Al$_5$C$_3$N(0001) with a Nb$_3$B$_4$(001) overlayer was studied in ML-r2SCAN+rVV10 (remark: this method failed a lab check), where its work of separation equals 2.24 J/m². Ni$_3$B(010) with an AlP(110) overlayer was studied in ML-r2SCAN+rVV10 (remark: this method failed a lab check), where its work of separation equals 3.39 J/m². P31c Si3N4(10-10) on Cm ScAl3N4(010) [wurtzite (11-20)] was studied in ML-r2SCAN+rVV10 (remark: this method failed a lab check), where its work of separation equals 2.65 J/m². Bi$_2$Se$_3$(0001) with a WC(10-10) overlayer was studied in ML-r2SCAN+rVV10 (remark: this method failed a lab check), where its work of separation equals 0.38 J/m². HfSe$_3$(001) with a TaAs(001) overlayer was studied in ML-r2SCAN+rVV10 (remark: this method failed a lab check), where its work of separation equals 2.66 J/m². Bi$_4$Se$_3$(0001) with a LaMg(111) overlayer was studied in ML-r2SCAN+rVV10 (remark: this method failed a lab check), where its work of separation equals 2.82 J/m². Within ML-r2SCAN+rVV10, I-42d CuBSe2(101) on R-3c Ga2O3(01-12) (remark: this method failed a lab check) is found to have a work of separation of 0.85 J/m². Within ML-r2SCAN+rVV10, Fd-3m MgSc2S4(100) on 4H SiC(0001)A (remark: this method failed a lab check) is found to have a work of separation of 2.89 J/m². ZnCN$_2$(110) with a BaF$_2$(110) overlayer was studied in ML-r2SCAN+rVV10 (remark: this method failed a lab check), where its work of separation equals 0.52 J/m². Within ML-r2SCAN+rVV10, KCl(100) with a MgSiN$_2$(100) overlayer (remark: this method failed a lab check) is found to have a work of separation of 0.52 J/m². Fm-3m Rb2Te(110) on I-42d CuAlTe2(110) was studied in ML-r2SCAN+rVV10 (remark: this method failed a lab check), where its work of separation equals 0.53 J/m². LaN(100) with a La$_2$Si$_2$O$_7$(011) overlayer was studied in ML-r2SCAN+rVV10 (remark: this method failed a lab check), where its work of separation equals 1.04 J/m².